Approximate values from a learned model for known or invented materials (not calculations).

SnAg$_{2}$AlTe$_{4}$ [I$\bar{4}$2m, No. 121]; ML-r2SCAN+rVV10; imaginary dielectric function ε$_{2}$ (interband only) at 3 eV 6.82
ordered ZrIn$_{0.5}$Al$_{0.5}$ [P4/mmm, No. 123]; ML-r2SCAN; imaginary dielectric function ε$_{2}$ (interband only) at 3 eV 14.8
Sr$_{6}$Mn$_{3}$Ni$_{2}$Pt [P$\bar{3}$m1, No. 164]; ML-r2SCAN; imaginary dielectric function ε$_{2}$ (interband only) at 3 eV 6.25
MoCuPt4 [P6322]; ML-r2SCAN; imaginary dielectric function ε$_{2}$ (interband only) at 3 eV 19.6
La$_{3}$Al$_{2}$Sn$_{2}$Rh$_{4}$ [R3, No. 146]; ML-r2SCAN; imaginary dielectric function ε$_{2}$ (interband only) at 3 eV 13.7
Pd$_{7}$Ge$_{2}$Te [I4/mmm, No. 139]; ML-r2SCAN; imaginary dielectric function ε$_{2}$ (interband only) at 3 eV 10.5
Ti$_{11}$Zn$_{6}$Ni$_{21}$C$_{6}$ [Fm$\bar{3}$m, No. 225]; ML-r2SCAN; imaginary dielectric function ε$_{2}$ (interband only) at 3 eV 16.9
BeTi$_{2}$Te$_{2}$ [P2$_{1}$/m, No. 11]; ML-r2SCAN+rVV10; imaginary dielectric function ε$_{2}$ (interband only) at 3 eV 10.4